Predictions of a model fitted to DFT for real and hypothetical materials (not simulated directly).

ML-r2SCAN+U run on Y2TiO5 in Cmcm finished: modulus of elasticity in shear = 55 GPa
ML-r2SCAN+rVV10 run on single-layer GaTe in contact with ZrSiTe finished: rigid work of separation = 0.24 J m⁻²
ML-r2SCAN+rVV10 run on C5H6ClNO5 in P-1 finished: electron band mass = 5.8 m_e
ML-r2SCAN+rVV10 run on a-Al14Se86 (remark: a learned potential made the glass) finished: mass density = 4.06 g/cm3
ML-r2SCAN+rVV10 run on amorphous 19In2O3·31SnO2·28.6HfO2·21.4ZnO (remark: a learned potential made the glass) finished: ΔE_f = -2.25 eV atom⁻¹
ML-DFT-HSE06 run on TlSn2Sb2F13 in Cmmm finished: ε_inf = 2.71
ML-r2SCAN with HSE06's shift run on amorphous Zr50Si41Ti9 oxide (remark: a learned potential made the glass; this method failed a lab check) finished: estimated Tauc gap = 4.72 eV
ML-r2SCAN+rVV10 with HSE06 band edges run on Ir(111) on B2O3(01−11) (trigonal boria structure) finished: n-type SBH = 4.02 eV
an ML model of a learned potential run on amorphous 54.6TiO2·36.1SiO2·9.3Al2O3 finished: mass density = 3.17 g/cm3
ML-r2SCAN+rVV10 run on LaPb3 (111) [Pm-3m] deposited on BaMg2Sb2 (10-11) [P-3m1] (remark: this method failed a lab check) finished: work of separation per unit area = 0.72 J m⁻²
an ML model of a learned potential run on a-Si0.6Al0.19Sc0.11Ta0.1O1.734N0.111 finished: mass density = 3.04 g/cm3
ML-DFT-HSE06 run on Y2SnS in R-3m finished: estimated bandgap = 0.00 eV
ML-DFT-r2SCAN run on potassium hexafluorohafnate (K2HfF6) in P-3m1, (0001) facet finished: ionization potential (IP) = 8.50 eV
ML-DFT-r2SCAN run on Li4Al3Ga in P63/mcm finished: estimated bandgap = 0.00 eV
ML-r2SCAN with HSE06 band edges run on cobalt triphosphide (CoP3) in Im-3, Ge at the P position (GeP), in the growth regime where the defect forms most readily (remark: further charges may be stable) finished: formation energy (E_F = E_g/2) = -0.11 eV
ML-DFT-HSE06 run on EuZr4(PO4)6 in P1 finished: ε_inf = 2.79
ML-DFT-r2SCAN run on Li2AgLa in F-43m finished: electrical resistivity at 300 K = 55 micro-ohm cm
ML-DFT-r2SCAN run on NbCrN contact on AlGaN2 (000-1) finished: interfacial energy per unit area (γ_int) = -0.24 J m⁻²
ML-r2SCAN+rVV10 with HSE06 band edges run on ZrB12 (100) [Fm-3m] contact to AgAlSe2 (101) [I-42d] (remark: this method failed a lab check) finished: n-type SBH = 0.89 eV
ML-DFT-r2SCAN run on a-Si50B33H17 (at.%, density 1.946 g/cm³) (remark: a learned potential made the glass) finished: total dielectric constant (electronic + ionic) = 14.4
ML-HSEsol run on MgGa4Te7 in P1 finished: low-frequency dielectric constant = 10.7
ML-r2SCAN+rVV10 run on P42/mnm MgSb2O6(100) on Fm-3m Na2Se(111), fit 2 (remark: this method failed a lab check) finished: work of separation per unit area = 0.54 J m⁻²
ML-DFT-r2SCAN run on Ti4OP in P2/m, (101) facet finished: E_vac − E_F = 3.55 eV
ML-r2SCAN+rVV10 with HSE06 band edges run on single-layer HfS2 in contact with ZrC (100) (remark: this method failed a lab check) finished: n-type SBH = 0.22 eV